Neural-network predictions for possibly hypothetical materials (not calculations):

| formula | symmetry | theory | r2SCAN-calculated average linear thermal expansivity at T = 300 K [×10⁻⁶ K⁻¹] |
|---|---|---|---|
| BaNi2Cu3 | P6/mmm | ML-r2SCAN, quasi-harmonic to first order | 15.1 |